Predictions of a model fitted to DFT for known or invented materials (not calculations).

We ran ML-r2SCAN with HSE06 band edges on a VIr contact on GaN(10-10) (remark: this method failed a lab check) and found that its n-type SBH is 0.81 eV.

We ran ML-HSE06 with spin–orbit coupling on ZnS0.125Te0.875/GaSb on InP(001) (remark: this method failed a lab check) and found that its valence band step from GaSb to ZnS₀.₁₂₅Te₀.₈₇₅ is -0.93 eV.

When Ga₃PO₇(11-20) (R3m) on La₂SiO₅(100) (P2₁/c) is calculated with ML-r2SCAN+rVV10 with HSE06 band edges, the valence band step from La₂SiO₅ to Ga₃PO₇ is -0.59 eV.

When LaHf₆ZrMn₄Al₄ (space group P4mm, #99) is calculated with ML-r2SCAN, the estimated electronic band gap is 0.00 eV.